Estimates for ideal, clean interfaces

Q: What does estimated r2SCAN+rVV10 give for a Fm3̄m ScS(100)/F4̄3m BeS(110) stack (remark: this method failed a lab check: work of separation)?
A: The work of separation is 0.4 J/m2.

Q: What does estimated r2SCAN+rVV10 give for Os(0001) deposited on BaF₂(110) (remark: this method failed a lab check: a work of adhesion's change between two substrates)?
A: The work of separation is 0.5 J/m2.

Task: estimate the estimated r2SCAN+rVV10 result for a P6₃/mmc Co(0001)/P4/mmm TiAl(110) stack.
Answer: work of separation 4.1 J/m2

Q: What does estimated r2SCAN+rVV10 give for a P2₁/m ZrTe₃(101̄)/Fdd2 Sr₃As₄(010) stack (remark: this method failed a lab check: work of separation)?
A: The work of separation is 0.8 J/m2.

Q: What does estimated r2SCAN+rVV10 give for an I4/mmm VNi₃(112)/P6₃mc AlN(101̄0) stack (remark: this method failed a lab check: work of separation)?
A: The work of separation is 3.2 J/m2.

Q: What does estimated r2SCAN+rVV10 give for Fd-3m LaRu2(100) on P63/mmc Cd(10-11)?
A: The work of separation is 2.4 J/m2.

Q: What does estimated r2SCAN+rVV10 give for Fm-3m ErAs(100) on P4/mmm MnAl(001)?
A: The work of separation is 2.5 J/m2.

Q: What does estimated r2SCAN+rVV10 give for a P4/nmm CuMnAs(001)/Immm Na₂PtO₂(011) stack (remark: this method failed a lab check: work of separation)?
A: The work of separation is 0.9 J/m2.

Task: estimate the estimated r2SCAN+rVV10 result for a Pnnm CuSe₂(010)/Pm3̄m MgPd(110) stack.
Answer: work of separation 1.6 J/m2

Task: estimate the estimated r2SCAN+rVV10 result for a Pm3̄m Ni₃Si(110)/Fm3̄m Cs₂GeF₆(110) stack (remark: this method failed a lab check: work of separation).
Answer: work of separation 0.6 J/m2

Q: What does estimated r2SCAN+rVV10 give for a R3̄m CuRhO₂(101̄4)/Pnnm PtO₂(010) stack?
A: The work of separation is 3.4 J/m2.

Task: estimate the estimated r2SCAN+rVV10 result for a P4/mmm TiAl(001)/Pm3̄m ScAl₃(100) stack.
Answer: work of separation 4.9 J/m2

Q: What does estimated r2SCAN+rVV10 give for a Cmcm CsCuO(110)/I4/mmm Ca₂ZnN₂(001) stack?
A: The work of separation is 0.3 J/m2.

Q: What does estimated r2SCAN+rVV10 give for a Cmcm ScSi(010)/I4₁md NbAs(001) stack?
A: The work of separation is 3 J/m2.

Task: estimate the estimated r2SCAN+rVV10 result for a P6₃/mmc Nb₂AlC(0001)/R3̄m AgScO₂(0001) stack (remark: this method failed a lab check: work of separation).
Answer: work of separation 2.5 J/m2

Task: estimate the estimated r2SCAN+rVV10 result for Pt₃Sn(111) deposited on La-terminated La₂SiO₅(010) (remark: this method failed a lab check: a work of adhesion's change between two substrates).
Answer: work of separation 1 J/m2